Approximate values from a learned model for materials that may not exist (not first-principles results):

TaW2Mo3 in P4/mmm, (102) surface by ML-RPBE -> adsorption energy of H by RPBE -0.71 eV